# ML estimates for possibly hypothetical materials

| compound | space group | method | result |
|---|---|---|---|
| hexagonal Rh-Cu-Pt compound RhCu4Pt | P-6m2 | ML-r2SCAN | ΔEf 0.0 eV per atom |
| orthorhombic strontium zirconium fluoride (Sr2ZrF8) | Pnma | ML-r2SCAN | K0 76 GPa |